{"compound": "K6O(PO4)Cl", "space_group": "F-43m", "method": "ML-r2SCAN+U", "electron effective mass mn* (density of states) [mₑ]": 0.48}